Surrogate-model predictions

formula & theory & remark & work of separation [J/m²] \\
\hline
Ni$_{3}$P(100) grown on WC(10$\bar{1}$0) & surrogate r2SCAN+rVV10 & - & 3.5 \\
C2/m NbTe2(20-1) on Fd-3m ZrMo2(111) & surrogate r2SCAN+rVV10 & - & 2.2 \\
BiOF(001) grown on CaMg$_{2}$As$_{2}$(0001) & surrogate r2SCAN+rVV10 & - & 0.9 \\
Fm-3m TiC(100) on F-43m YNiBi(100) & surrogate r2SCAN+rVV10 & this method failed a lab check: work of separation & 1.7 \\
Mg$_{2}$Sn(110) grown on Rb$_{2}$PtS$_{2}$(001) & surrogate r2SCAN+rVV10 & - & 0.3 \\
PtSn$_{2}$(111) grown on Pt(110) & surrogate r2SCAN+rVV10 & - & 3.3 \\
Ta$_{2}$C(01$\bar{1}$1) grown on HfN(100) & surrogate r2SCAN+rVV10 & - & 3 \\
tetragonal BaTiO$_{3}$(110) grown on AlInP$_{2}$(100) [zincblende (110)] & surrogate r2SCAN+rVV10 & - & 1.7 \\
HfN(100) grown on Ru$_{2}$Si(001) & surrogate r2SCAN+rVV10 & - & 3.4 \\
R-3m NaYS2(0001) on I-42m Cu2CdSnS4(001) & surrogate r2SCAN+rVV10 & - & 0.4 \\
Bi$_{2}$Te$_{3}$(0001) grown on CuCl(110) & surrogate r2SCAN+rVV10 & - & 0.3 \\
TmMg(100) grown on SrS(100) & surrogate r2SCAN+rVV10 & this method failed a lab check: work of separation & 0.9 \\
SnF$_{3}$(111) grown on AlN(0001)A & surrogate r2SCAN+rVV10 & - & 2.3 \\
Cr$_{3}$C(010) grown on Ti$_{2}$AlC(0001) & surrogate r2SCAN+rVV10 & - & 5.4 \\
NbTe$_{2}$(20$\bar{1}$) grown on NaF(100) & surrogate r2SCAN+rVV10 & this method failed a lab check: work of separation & 0.3 \\
ZnSiN$_{2}$(010) grown on monoclinic HfZrO$_{4}$(001) [ferroelectric hafnia (100)] & surrogate r2SCAN+rVV10 & - & 3.1 \\
ZrIr$_{3}$(100) grown on AlInN$_{2}$(110) [wurtzite (10-10)] & surrogate r2SCAN+rVV10 & this method failed a lab check: work of separation & 2.9 \\
tetragonal BaTiO$_{3}$(100) grown on SrBi$_{2}$Ta$_{2}$O$_{9}$(100) & surrogate r2SCAN+rVV10 & - & 1.6 \\
Sn(110) grown on ZrH$_{2}$(101) & surrogate r2SCAN+rVV10 & - & 1.5 \\
I4/mmm La2BiO2(101) on Fm-3m ZrO2(111) & surrogate r2SCAN+rVV10 & this method failed a lab check: work of separation & 1.1 \\
V$_{2}$B$_{3}$(010) grown on WC(11$\bar{2}$0) & surrogate r2SCAN+rVV10 & - & 5.6 \\
TiRu(100) grown on Ti$_{5}$Al$_{2}$C$_{3}$(0001) & surrogate r2SCAN+rVV10 & - & 5 \\
V$_{3}$S(110) grown on SrCaGe(100) & surrogate r2SCAN+rVV10 & this method failed a lab check: work of separation & 1.2 \\
Nb$_{3}$Pt(111) grown on NdPO$_{4}$(001) & surrogate r2SCAN+rVV10 & this method failed a lab check: work of separation & 1.9 \\